Estimates for ideal, clean interfaces

compound	theory	remark	result
Y2BiO2 (001) (I4/mmm) on VTc (100) (Pm-3m)	surrogate r2SCAN+rVV10	-	work of interfacial separation 2.84 J m⁻²
Fm-3m Co(111) on I-42d CuBS2(110)	surrogate r2SCAN+rVV10	this method failed a lab check: work of separation	work of interfacial separation 1.76 J m⁻²
R-3m CdCl2(0001) on Pc Ag2ZnSiS4(010)	surrogate r2SCAN+rVV10	-	work of interfacial separation 0.25 J m⁻²
ScSi (010) (Cmcm) on BiAlO3 (11-20) (R3c)	surrogate r2SCAN+rVV10	this method failed a lab check: work of separation	work of interfacial separation 2.76 J m⁻²
Im-3m Mo(110) on Fm-3m K2PdCl6(110)	surrogate r2SCAN+rVV10	this method failed a lab check: work of separation	work of interfacial separation 2.15 J m⁻²
Nb3Au (100) (Pm-3n) on ZrW2 (100) (Fd-3m)	surrogate r2SCAN+rVV10	-	work of interfacial separation 5.93 J m⁻²
Mo5Si3 (110) (I4/mcm) on KI (110) (Fm-3m)	surrogate r2SCAN+rVV10	this method failed a lab check: work of separation	work of interfacial separation 0.67 J m⁻²
TaC (100) (Fm-3m) on CaS (100) (Fm-3m)	surrogate r2SCAN+rVV10	this method failed a lab check: work of separation	work of interfacial separation 0.63 J m⁻²
I4/mmm MoSi2(101) on P-31c Ti3O(10-11)	surrogate r2SCAN+rVV10	-	work of interfacial separation 4.23 J m⁻²
Ta2Ni (211) (I4/mcm) on W (111) (Im-3m)	surrogate r2SCAN+rVV10	-	work of interfacial separation 5.56 J m⁻²
P63/mmc Ta2GaC(0001) on Fm-3m NaI(100)	surrogate r2SCAN+rVV10	this method failed a lab check: work of separation	work of interfacial separation 0.58 J m⁻²
CoGe (100) (C2/m) on YZn (100) (Pm-3m)	surrogate r2SCAN+rVV10	-	work of interfacial separation 3.46 J m⁻²
TaB2 (10-11) (P6/mmm) on KAuO2 (011) (Pmmm)	surrogate r2SCAN+rVV10	this method failed a lab check: work of separation	work of interfacial separation 1.55 J m⁻²
CsBr (110) (Pm-3m) on Sr2SnS4 (010) (Ama2)	surrogate r2SCAN+rVV10	-	work of interfacial separation 0.5 J m⁻²
CaPdF6 (01-12) (R-3) on YPO4 (110) (I41/amd)	surrogate r2SCAN+rVV10	-	work of interfacial separation 0.63 J m⁻²
Ti (0001) (P63/mmc) on HoTe (100) (Fm-3m)	surrogate r2SCAN+rVV10	-	work of interfacial separation 2.14 J m⁻²
BiOBr (001) (P4/nmm) on Ge (110) (Fd-3m)	surrogate r2SCAN+rVV10	-	work of interfacial separation 0.28 J m⁻²
ScRh3 (100) (Pm-3m) on ZnGeP2 (110) (I-42d)	surrogate r2SCAN+rVV10	this method failed a lab check: work of separation	work of interfacial separation 3.96 J m⁻²
VTc (111) (Pm-3m) on CrB (010) (Cmcm)	surrogate r2SCAN+rVV10	-	work of interfacial separation 4.99 J m⁻²
LiPb (11-20) (R-3m) on HfGeTe4 (010) (Cmc21)	surrogate r2SCAN+rVV10	this method failed a lab check: work of separation	work of interfacial separation 0.5 J m⁻²
Nb4O5 (201) (P42/nmc) on HfTe2 (0001) (P-3m1)	surrogate r2SCAN+rVV10	-	work of interfacial separation 0.72 J m⁻²
I4/mmm Gd2BiO2(101) on C2/m NbTe2(10-1)	surrogate r2SCAN+rVV10	-	work of interfacial separation 0.57 J m⁻²
P213 ZrOS(100) on Fm-3m PbS(100)	surrogate r2SCAN+rVV10	-	work of interfacial separation 1.16 J m⁻²
HfIr3 (100) (Pm-3m) on NbB (111) (Cmcm)	surrogate r2SCAN+rVV10	-	work of interfacial separation 6.22 J m⁻²
Cu (111) (Fm-3m) on CuAlS2 (101) (I-42d)	surrogate r2SCAN+rVV10	this method failed a lab check: work of separation	work of interfacial separation 1.23 J m⁻²
MoTe2 (0001) (P63/mmc) on CaAgAs (0001) (P-62m)	surrogate r2SCAN+rVV10	-	work of interfacial separation 0.47 J m⁻²
Fm-3m Ir(100) on Pm-3n Nb3Au(110)	surrogate r2SCAN+rVV10	-	work of interfacial separation 6.17 J m⁻²
Fe3Al2Si3 (001) (P-1) on NaI (100) (Fm-3m)	surrogate r2SCAN+rVV10	-	work of interfacial separation 0.58 J m⁻²
CaTiO3 (100) with a Sc (0001) overlayer	surrogate r2SCAN+rVV10	this method failed a lab check: a work of adhesion's change between two substrates	work of separation (WoS) 2.67 J m⁻²
YPt3 (100) (Pm-3m) on YIr2 (100) (Fd-3m)	surrogate r2SCAN+rVV10	-	work of interfacial separation 4.35 J m⁻²
CdTe (110) (F-43m) on Cu3NbS4 (110) (P-43m)	surrogate r2SCAN+rVV10	-	work of interfacial separation 0.61 J m⁻²
VNi3 (101) (I4/mmm) on Mo (110) (Im-3m)	surrogate r2SCAN+rVV10	-	work of interfacial separation 5.24 J m⁻²